Q: What does ML-r2SCAN meta-GGA give for BaSr₂Ta₂O₈ [No. 15]?
A: The electron polaron binding energy Ep is 276 meV.

Q: What does ML-r2SCAN+rVV10 shifted to the HSE06 gap give for C₅H₆Cl₂HgBr₂N₂ [No. 2]?
A: The predicted optical absorption onset relative to Eg is 0.148 eV.

Task: estimate the ML-r2SCAN meta-GGA result for a neutral vacant sulfur site in BaTa₁₂S₁₆ [No. 8].
Answer: net moment change per monovacancy (ΔM_vac) 0.000 μB

Q: What does ML-r2SCAN meta-GGA give for ZrV₄Te₄Se₄ [No. 216]?
A: The bandwidth of spin-wave excitations is 285 meV.

Task: estimate the ML-r2SCAN meta-GGA result for BaPd2PtIn4 [R-3m].
Answer: electronic density of states N(EF) with SO coupling 0.374 per eV per atom

Task: estimate the ML-r2SCAN meta-GGA result for Zr₄W₂BiTe [No. 187].
Answer: imaginary part of the interband dielectric function at 0.5 eV 44.1

Task: estimate the ML-r2SCAN+rVV10 result for La₂NiSi₂ [No. 12] (remark: probably metallic, and in good metals electrons carry most of the heat).
Answer: minimum phonon thermal conductivity 0.677 W/m-K

Q: What does ML-r2SCAN meta-GGA give for Sr₂Ag₃ZnSi₄ [No. 115]?
A: The lowest plasmon energy is 13.2 eV.

Task: estimate the ML-r2SCAN meta-GGA result for Sc₂AuAl₃ [No. 156].
Answer: predicted electronic band gap Eg with SOC included 0.00 eV

Q: What does ML-r2SCAN+rVV10 give for C₂₁H₁₉Sn [No. 1]?
A: The stiffness matrix element C33 is 18 GPa.

Task: estimate the ML-r2SCAN meta-GGA result for AcMgSbO [No. 129].
Answer: mn* parallel to the (001) plane 0.259 m_0

Task: estimate the ML-r2SCAN meta-GGA result for Y₃AgAu₂O₈ [No. 20].
Answer: predicted derivative of the band gap with respect to ln V 0.14 eV

Task: estimate the ML-r2SCAN meta-GGA result for SrHf₂MgIn₄Pd₅ [No. 139].
Answer: stiffness matrix element C33 104 GPa

Task: estimate the ML-r2SCAN meta-GGA result for Sc₇HfO₄N₄ [No. 187].
Answer: D(EF) 0.248 per eV per atom

Task: estimate the ML-r2SCAN+rVV10 result for Ba8Pt3P [R-3m] (remark: probably metallic, and in good metals electrons carry most of the heat).
Answer: minimum phonon thermal conductivity 0.200 W/m-K

Q: What does ML-r2SCAN meta-GGA give for ThSb₃N₂ [No. 8]?
A: The elastic modulus is 41.3 GPa.

Q: What does ML-r2SCAN meta-GGA give for Y₃Ni₄P₄ [No. 71]?
A: The spin polarization P of the electric current is 18 %.

Task: estimate the ML-HSE06 hybrid DFT result for Ca₂InSbO₅ [No. 36].
Answer: normal-incidence reflectance below the band gap 0.122

Q: What does ML-r2SCAN meta-GGA give for Cu₂CdIn₂S₅ [No. 8]?
A: The total infrared intensity is 2273 km/mol.

Task: estimate the ML-r2SCAN meta-GGA result for Co₆₂B₃₀Si₈ metallic glass (remark: a learned potential made the glass).
Answer: mean bond length 2.340 Å

Task: estimate the ML-r2SCAN meta-GGA result for Hf4TiGaN2 [P-6m2].
Answer: stiffness matrix element C33 296 GPa

Task: estimate the ML-r2SCAN meta-GGA result for Be7NiIn8Si8N24 [P1].
Answer: energy of the lowest non-ferromagnetic order relative to the ferromagnetic state -2 meV per magnetic atom

Q: What does ML-r2SCAN meta-GGA give for La₄Pd₃Zn [No. 25]?
A: The incompressibility K is 60 GPa.

Q: What does ML-r2SCAN meta-GGA give for Nb2RhC [P63/mmc]?
A: The imaginary part of the interband dielectric function at 1.25 eV is 38.5.